A fitted model's guesses for possibly hypothetical materials (not first-principles results).

When ZnIn3Ga3AgPd8 in Pnnm is calculated with ML-r2SCAN, the interband part of Im ε(ω) at a photon energy of 3 eV is 8.8.
When Ba3Nb8Bi in R3m is calculated with ML-r2SCAN, the interband part of Im ε(ω) at a photon energy of 3 eV is 15.9.
We ran ML-r2SCAN on Ba2Ag3MgIn4 in P-4m2 and found that its interband part of Im ε(ω) at a photon energy of 3 eV is 8.1.
We ran ML-r2SCAN on Ru2AgSi2 in P4/mbm and found that its interband part of Im ε(ω) at a photon energy of 3 eV is 10.9.
When Ba2Sr2AgSnAs5 in P2/m is calculated with ML-r²SCAN+rVV10, the interband part of Im ε(ω) at a photon energy of 3 eV is 10.7.
We ran ML-r2SCAN on TiAl2W2Mo4 in C2/m and found that its interband part of Im ε(ω) at a photon energy of 3 eV is 23.7.
When LaCrMnC2 in I-4m2 is calculated with ML-r2SCAN, the interband part of Im ε(ω) at a photon energy of 3 eV is 10.8.
We ran ML-r2SCAN on Sc2InS in R3m and found that its interband part of Im ε(ω) at a photon energy of 3 eV is 8.4.
We ran ML-r²SCAN+rVV10 on K3RbAm4Se8 in R-3m and found that its interband part of Im ε(ω) at a photon energy of 3 eV is 1.99.
We ran ML-r2SCAN on Sn5MgTe2 in I4/mmm and found that its interband part of Im ε(ω) at a photon energy of 3 eV is 14.5.
When Zr2BBi in P63/mmc is calculated with ML-r2SCAN, the interband part of Im ε(ω) at a photon energy of 3 eV is 12.6.
We ran ML-r2SCAN on Sc5ErCo4 in P4/mmm and found that its interband part of Im ε(ω) at a photon energy of 3 eV is 15.1.
We ran ML-r2SCAN on Ca2PtCu in Fm-3m and found that its interband part of Im ε(ω) at a photon energy of 3 eV is 5.90.
When Pt4Cu5As in C2/m is calculated with ML-r2SCAN, the interband part of Im ε(ω) at a photon energy of 3 eV is 11.9.
When Ag2Mg2Bi in P4/mbm is calculated with ML-r2SCAN, the interband part of Im ε(ω) at a photon energy of 3 eV is 9.2.
We ran ML-r2SCAN on CaAu2Al in R-3m and found that its interband part of Im ε(ω) at a photon energy of 3 eV is 4.96.
When YGaCr in P4/nmm is calculated with ML-r2SCAN, the interband part of Im ε(ω) at a photon energy of 3 eV is 12.2.
When CaRu6Ga12 in R-3m is calculated with ML-r2SCAN, the interband part of Im ε(ω) at a photon energy of 3 eV is 11.8.
When Y4AlSn3Rh7 in F-43m is calculated with ML-r2SCAN, the interband part of Im ε(ω) at a photon energy of 3 eV is 11.2.
When Y2Ni2Ge3 in C2/m is calculated with ML-r2SCAN, the interband part of Im ε(ω) at a photon energy of 3 eV is 13.3.
When Pd2Mg3Zn4 in C2/m is calculated with ML-r2SCAN, the interband part of Im ε(ω) at a photon energy of 3 eV is 10.5.
We ran ML-r2SCAN on Cr2IrGe in P21/m and found that its interband part of Im ε(ω) at a photon energy of 3 eV is 19.6.
We ran ML-r2SCAN on Sc2ZnNiAl in R3m and found that its interband part of Im ε(ω) at a photon energy of 3 eV is 11.3.
We ran ML-r2SCAN on SrNi2As2 in Pmmm and found that its interband part of Im ε(ω) at a photon energy of 3 eV is 5.62.